Output of a DFT surrogate for materials that may not exist (not simulated directly)

Within ML-HSE06+SOC, Si₁₋ₓGeₓ (x = 0.125)/Si₁₋ₓSnₓ (x = 0.03125), (001) orientation, at the in-plane lattice constant of Si₀.₇₅Ge₀.₂₅ (remark: this method failed a lab check) is found to have a conduction band offset (Si₀.₉₆₈₇₅Sn₀.₀₃₁₂₅ relative to Si₀.₈₇₅Ge₀.₁₂₅) of -0.03 eV.
Within an ML model of the study of adsorption in HSE06 (starting from r2SCAN+rVV10's structures), Ag₃BiSe₃ (11-20) (space group R3c) is found to have a ΔE_S* (HSE06) of 0.64 eV.
amorphous Si61O30Ge9 oxide was studied in ML-r2SCAN+rVV10 (remark: a learned potential made the glass), where its density equals 2.53 g/cm³.
Within ML-DFT (r2SCAN), MnMoPd₂Pt₂Sc₂ (space group F-43m) is found to have a plasma energy of 3.67 eV.
ML MoSi₂N₄ in contact with NbC(100) was studied in ML-r2SCAN+rVV10 with HSE06 band edges (remark: this method failed a lab check), where its ΦBn equals 0.05 eV.
Within ML-r2SCAN+rVV10 with HSE06 band edges, CuAu(101) on Y2Si2O7(110) (thortveitite structure) is found to have a ΦBn of 2.89 eV.
Fm-3m VN(100) on Fddd Ag2SO4(001) was studied in ML-r2SCAN+rVV10 with HSE06 band edges (remark: this method failed a lab check), where its ΦBn equals 0.80 eV.
A neutral O vacancy (VO) in Cd₂Li₃NbO₆ (space group Fddd) (O-rich) was studied in ML-DFT (r2SCAN), where its energy of formation equals 4.22 eV.